Estimates for ideal, clean interfaces

At the ML-estimated r2SCAN+rVV10 level, Fm-3m TaC(100) on P63/mmc Dy(10-11) shows a work of interfacial separation of 2.76 J/m^2.
According to ML-estimated r2SCAN+rVV10, the VB (010)/TiTc (100) interface has a work of interfacial separation of 8.18 J/m^2.
At the ML-estimated r2SCAN+rVV10 level, AgMg(110) on MgO(110) (rock salt structure) (remark: this method failed a lab check: a work of adhesion's change between two substrates) shows a work of separation (WoS) of 1.67 J/m^2.
At the ML-estimated r2SCAN+rVV10 level, the Zr (0001)–lithium niobate-type LiTaO3 (11−20) interface (remark: this method failed a lab check: a work of adhesion's change between two substrates) shows a work of separation (WoS) of 2.52 J/m^2.